# Learned estimates of DFT results (not calculations)

Compound, Space group, Functional, Surface energy [J/m²]
monoclinic Ca₄AsI₅(021) surface, C2/m, ML-r2SCAN meta-GGA, 0.23